A fitted model's guesses (not simulated directly).

Task: estimate the ML-r²SCAN result for K<sub>2</sub>CaP<sub>2</sub>O<sub>7</sub> (P2<sub>1</sub>/c, monoclinic).
Answer: incompressibility 45 GPa

Q: What does ML-r²SCAN give for non-crystalline Ni<sub>0.42</sub>Ta<sub>0.34</sub>Cu<sub>0.24</sub> (remark: a learned potential made the glass)?
A: The ΔE<sub>f</sub> is 0.0 eV/atom.

Q: What does ML-r2SCANh give for Ge13Bi3Te16 (Fm-3m)?
A: The predicted bandgap is 0.0 eV.

Q: What does ML-r2SCAN with HSE06 band edges give for Dy on Mg's site in MgV2O6 (C2/m) (in the growth that favours it most) (remark: further charges may be stable)?
A: The energy of defect formation with the Fermi level at the gap centre is 0.2 eV.

Q: What does ML-HSE06 + spin-orbit coupling give for the In<sub>0.9375</sub>Al<sub>0.0625</sub>As<sub>0.875</sub>Sb<sub>0.125</sub>/MgS<sub>0.6875</sub>Se<sub>0.3125</sub> heterojunction grown on InP(110) (remark: this method failed a lab check)?
A: The electron barrier from In<sub>0.9375</sub>Al<sub>0.0625</sub>As<sub>0.875</sub>Sb<sub>0.125</sub> into MgS<sub>0.6875</sub>Se<sub>0.3125</sub> is 1.0 eV.

Q: What does an ML model of the study of a defect (r2SCAN, against HSE06's band edges) give for N on O's site in Sc2SiO5 (C2/c) (remark: further charges may be stable)?
A: The energy of formation of the defect with the Fermi energy at the gap centre, in the growth limit that favours it is 1.8 eV.

Task: estimate the ML model of a dielectric-dependent hybrid + spin-orbit coupling result for the PbZr<sub>0.25</sub>Sn<sub>0.75</sub>O<sub>3</sub>/YInO<sub>3</sub> heterojunction grown on PbTiO<sub>3</sub>(001) (remark: this method failed a lab check).
Answer: hole barrier from PbZr<sub>0.25</sub>Sn<sub>0.75</sub>O<sub>3</sub> into YInO<sub>3</sub> 0.4 eV

Task: estimate the ML-r2SCAN+rVV10 result for Zr<sub>2</sub>Ti<sub>2</sub>N<sub>2</sub>O<sub>13</sub> (P2<sub>1</sub>/c, monoclinic).
Answer: formation energy per atom -2.3 eV/atom

Task: estimate the ML-r2SCAN with HSE06 band edges result for ScSn<sub>2</sub> on a ZnO(000-1) substrate (remark: this method failed a lab check).
Answer: Schottky barrier Φ<sub>n</sub> 0.2 eV

Q: What does ML-r2SCAN+rVV10 with HSE06 band edges give for P21/m Pt6Si5(001) on Pnma CaZrO3(100) (remark: this method failed a lab check)?
A: The Schottky barrier Φ<sub>n</sub> is 1.6 eV.

Q: What does ML-r²SCAN give for crystalline Zr on amorphous Al2O3 with 7 O/nm² between them (remark: a learned potential made the glass; this method failed a lab check)?
A: The effective work function (EWF) is 3.5 eV.

Q: What does ML-r²SCAN give for a (02-21) slab of AlIn<sub>3</sub>Ge<sub>2</sub>O<sub>8</sub>F<sub>4</sub> (P3, trigonal)?
A: The surface energy γ is 1.1 J m-2.